| Compound | Symmetry | Theory | Remark | Predicted VBM–CBM gap [eV] |
|---|---|---|---|---|
| Mg2Al2V3CoO10 | R-3 | ML-SCAN | - | 0.41 |
| Ag2In2IrRuY6 | #35 | ML-r2SCAN+rVV10 | - | 0.00 |
| BaCK2N2Sc3 | #5 | ML-r2SCAN+rVV10 | - | 0.00 |
| Ge7O16Ti | #69 | ML-r2SCANh | - | 3.58 |
| BaCa5As4 | C2/m | ML-r2SCAN+rVV10 | - | 0.77 |
| Ag2Be10Cu3Ga2In3Te20 | #2 | ML-r2SCAN+rVV10 | - | 0.94 |
| La14O27V7 | #161 | ML-r2SCAN+U | - | 0.34 |
| Au2FeMgRuSi | #11 | ML-r2SCAN | - | 0.00 |
| Cl6F7K4RhSb2 | #19 | ML-r2SCAN | - | 2.61 |
| Ba2ClO9Tm5 | #34 | ML-r2SCAN | 4f levels left out | 3.90 |
| HfNiSb | #216 | ML-PBEsol | - | 0.00 |
| Al5CaO10Tl | #14 | ML-r2SCAN | - | 2.88 |
| C5Hf6Sb2 | #166 | ML-r2SCAN+rVV10 | - | 0.00 |
| MoO7SnSr3 | #166 | ML-r2SCAN+U | - | 1.07 |
| SrAg5Ga | I-4m2 | ML-r2SCAN | - | 0.00 |
| C18H19N | #176 | ML-r2SCAN+rVV10 | - | 3.53 |
| BiC2GeZr4 | #187 | ML-r2SCAN | - | 0.00 |
| SrPt(PO4)2 | C2/m | ML-r2SCAN | - | 2.09 |
| C20Cl22O4S | #2 | ML-r2SCAN+rVV10 | - | 2.95 |
| CdCu4P10 | #160 | ML-r2SCAN | - | 0.61 |
| Cu5Sb3 | Cmmm | ML-r2SCAN | - | 0.00 |
| MgCa2O3 | P-3m1 | ML-r2SCAN | - | 4.62 |
| ClGe11H14NO3S | #2 | ML-r2SCAN+rVV10 | - | 2.43 |
| Mg2Ga2O3 | C2/m | ML-r2SCAN | - | 0.00 |
| Au4Cu4In2Ir7 | #53 | ML-r2SCAN | - | 0.00 |
| Sc10ZnBi4PtC2 | P4/nmm | ML-r2SCAN | - | 0.00 |
| O3SeZn4 | #8 | ML-r2SCAN | - | 0.97 |
| K2InAu2H6 | C2/m | ML-r2SCAN+rVV10 | - | 0.85 |
| AlMo14W | #123 | ML-r2SCAN | - | 0.00 |
| Eu2IrO5 | #84 | ML-r2SCAN | - | 0.00 |
| Mg3Pt12Zn | #1 | ML-r2SCAN | - | 0.00 |
| SiV(BO3)2 | P-1 | ML-r2SCAN+U | - | 3.11 |